Surrogate-model predictions

formula & method & remark & work of separation W$_{sep}$ [J/m2] \\
\hline
cubic HfC(100)/trigonal CaI$_{2}$(0001) & ML-r²SCAN+rVV10 & this method failed a lab check: work of separation & 0.25 \\